# Output of a DFT surrogate for known or invented materials

Calculations on VRh3/zinc selenide (001) with ML-r2SCAN with HSE06 band edges (remark: this method failed a lab check) yield an electron Schottky barrier of 1.33 eV.
Calculations on R-3m AgScO2(01-12) on R-3m NaYS2(10-14) with ML-r2SCAN+rVV10 with HSE06 band edges yield a valence-band offset (AgScO2 minus NaYS2) of -0.40 eV.
Calculations on β-(In0.25Ga0.75)2O3/β-AlGaO3, strained to β-In0.25Ga1.75O3 (001) with an ML model of a dielectric-dependent hybrid + spin-orbit coupling (remark: this method failed a lab check) yield a conduction-band offset (β-AlGaO3 minus β-In0.5Ga1.5O3) of 1.08 eV.
Calculations on Ca2LaY3Ta2O13 (P21, #4) with ML-G0W0 with spin-orbit coupling yield an estimated E_gap of 6.35 eV.